Rough figures, taken from calculations and perturbed at random.

For interstitial chlorine at the interface of Si0.75Ge0.25 grown on (001)-oriented silicon (1.69×10¹⁴ per cm²) (remark: the alloy is an ordered stand-in), the interfacial segregation energy (Si bulk reference) at the approximate HSE level of theory is about -0.18 eV.
For Be substituting for Al or Ga at the Al0.5Ga0.5As/GaAs(001) interface (0.78×10¹⁴ per cm²), the energy to transfer the dopant from the GaAs interior to the interface expected from approximate r²SCAN is about 0.06 eV.
In the case of Te substituting for As or P at the In0.5Ga0.5As/InP(001) interface (1.43×10¹⁴ per cm²), the site-energy difference ΔE (In0.5Ga0.5As interior − InP interior) from approximate HSE is -0.12 eV.
In the case of monolayer PtSeS stacked on monolayer PdS2 (remark: this method failed a lab check: barrier for holes), the hole barrier from PdS2 into PtSeS from approximate r2SCAN+rVV10 with HSE06 band edges is about 0.11 eV.
The W_sep for the BaHBr(001)/CdTe(100) interface, according to approximate r2SCAN+rVV10, is about 0.83 J/m².
For a pair made of a substitutional indium impurity and a substitutional phosphorus impurity in diamond-cubic Ge (Fd-3m, no. 227), the binding energy Eb for neutral pair from neutral constituents (energy released on pairing) expected from approximate HSE is about 1.44 eV.
Estimated vacancy formation energy E_f for vacancy-mediated vanadium diffusion on the aluminum sublattice in fcc Al (approximate r²SCAN): about 1.21 eV.
Question: For Sn in place of Ge at the interface of GaAs on Ge(110) (1.46×10¹⁴ per cm²), what is the band offset shift (GaAs − Ge) in approximate HSE? Answer: 0.03 eV.
Based on approximate r2SCAN (VASP, relaxed), the change in electron barrier height (ΔΦB,n) for C_Si on the film side of the a-Ti0.62(Si,Ge)0.38/Si0.5Ge0.5 interface (sample 1, site 2, coordination: 5 Ti + 2 Ge) is estimated at about 0.0 eV.
Here the energy change on segregation from the bulk for Al for Ge in the film (site 17, with 5 Ti, 1 Ge and 3 Si as neighbours) at a contact of amorphous Ti0.50(Si,Ge)0.50 on Si0.5Ge0.5, wide sample 3 is given by approximate r2SCAN (VASP, unrelaxed) as about -0.37 eV.
Turning to fluorine hopping between interstitial positions in tetragonal ZrO2 (1- charge state) (remark: With this defect the whole of the smaller supercell can distort from the tetragonal structure, and fall in r2SCAN by 0.4 eV), the approximate HSE energy barrier for three-dimensional migration amounts to about 1.1 eV.
Approximate r2SCAN+rVV10 with HSE06 band edges electron barrier from ScN into Cd2GeAs4 for a Cd2GeAs4(001)/ScN(100) stack: about 0.96 eV.
Here the energy barrier for three-dimensional migration for bromine hopping between interstitial positions in zinc blende ZnTe (1- charge state) is given by approximate r²SCAN as 0.8 eV.
